Approximate values: calculated results with some random noise added.

The E_mig within the (0 0 1) plane for antimony diffusing interstitially in wurtzite aluminium nitride (q=-1) (remark: r2SCAN's barrier changed by +0.52 eV from the smaller supercell to the larger, so it may not be converged in the cell's size), according to approximate HSE06 hybrid DFT, is 2.10 eV.
Within approximate HSE06 + spin-orbit coupling, the CBO (second layer relative to the first layer) for an AlGaAs (Al content 6.25%)/In0.375Al0.625As0.5P0.5 heterostructure (substrate: GaAs(001)) comes to 0.0 eV.
The value we adopt for the approximate r2SCAN meta-GGA ΔE relative to the closest pair (lowest found, q = +1, d = 4.77 Å) of a chlorine–vacancy defect pair (Cl_S–V_S) in 2H-moly disulfide (remark: Cl_S–v_S(+1) has its parts in two layers) is -0.07 eV.
Applied to B on Ge's site next to S on Ge's site in diamond-cubic Ge (Fd-3m), approximate r2SCAN meta-GGA gives the ΔE relative to the closest pair (lowest found, q = +1, d = 5.68 Å) as -0.13 eV.
What does approximate r2SCAN meta-GGA give for the E_mig within the (0 0 1) plane of V_Ti-mediated Si_Ti diffusion in hcp titanium? 1.3 eV.
Approximate HSE06 + spin-orbit coupling | a HgCdS (Hg content 25%)/CdS heterostructure (substrate: InP(001)) | CBO (second layer relative to the first layer) | 0.0 eV
At the approximate r2SCAN meta-GGA level, the Em (3D, upper bound) for V_Al-mediated In_Al diffusion in θ-aluminum(III) oxide (q=-3) is 3.2 eV.
For a boron–scandium defect pair (B_Mg–Sc_Mg) in magnesium monoxide (MgO) (Fm-3m), the (0/1+) charge transition level above the VBM expected from approximate PBE0 is 6.5 eV.
Approximate r2SCAN meta-GGA E(solute in Si) − E(solute in Si0.75Ge0.25) for substitutional B on Ge or Si sites at the Si/Si0.75Ge0.25(001) heterointerface (areal density 1.66 × 10¹⁴ cm⁻²) (remark: the alloy is an ordered stand-in): 0.1 eV.
For the CBO (second layer relative to the first layer) of GaAs0.8125P0.1875/GaAs0.25P0.75 on GaAs0.8125P0.1875(001), approximate HSE06 + spin-orbit coupling yields 0.0 eV.
The approximate r2SCAN (VASP, relaxed, k points: 4, spin orbit: False) prediction for the shift in the Schottky barrier for electrons of an amorphous Ti0.50Si0.50 contact on Si (sample 23) with Sb at void site 1 of the film, next to 4 Ti and 5 Si atoms is about 0.04 eV.
If approximate r2SCAN meta-GGA is used for chlorine diffusing interstitially in zinc-blende ZnS (q=-1), the resulting migration barrier for 3D diffusion is 0.7 eV.
